# Surrogate-model predictions for real and hypothetical materials (not simulated directly)

Calculations on S0.43Se0.42Ga0.15 glass with an ML model of a learned potential yield a density of 3.41 g cm⁻³. Calculations on S0.84As0.16 glass with an ML model of a learned potential yield a density of 2.35 g cm⁻³. With an ML model of a learned potential, we obtain for Sr0.55Si0.35Sc0.1O1.4 glass a density of 3.81 g cm⁻³. With an ML model of a learned potential, we obtain for amorphous Sb50Sc40La10 oxide a density of 4.59 g cm⁻³. Calculations on Te0.57Ge0.28Si0.15 glass with an ML model of a learned potential yield a density of 4.86 g cm⁻³. Calculations on Si0.41Al0.36Sr0.23O1.59 glass with an ML model of a learned potential yield a density of 3.00 g cm⁻³. With an ML model of a learned potential, we obtain for amorphous As44Ge16Si13Se20Te7 a density of 4.35 g cm⁻³. With an ML model of a learned potential, we obtain for Sr0.59Si0.41O1.41 glass a density of 3.79 g cm⁻³. With an ML model of a learned potential, we obtain for silicon tantalum yttrium oxynitride glass (Si0.46Ta0.41Y0.13O1.953N0.125) a density of 4.80 g cm⁻³. With an ML model of a learned potential, we obtain for amorphous Sb78La22 oxide a density of 4.87 g cm⁻³. With an ML model of a learned potential, we obtain for Si0.4Al0.39Sc0.15Ti0.06O1.73 glass a density of 2.68 g cm⁻³. Calculations on Si0.74Sc0.19Y0.07O1.87 glass with an ML model of a learned potential yield a density of 2.61 g cm⁻³. Calculations on Ga0.74S0.15Sb0.11 glass with an ML model of a learned potential yield a density of 4.74 g cm⁻³. Calculations on Te0.67Se0.24Ge0.09 glass with an ML model of a learned potential yield a density of 5.28 g cm⁻³. With an ML model of a learned potential, we obtain for amorphous Si52Ti48 oxynitride with 39% N a density of 3.42 g cm⁻³. With an ML model of a learned potential, we obtain for silicon aluminum titanium oxide glass (Al/(Si+Al+Ti) = 0.09, Ti/(Si+Al+Ti) = 0.02) a density of 2.19 g cm⁻³.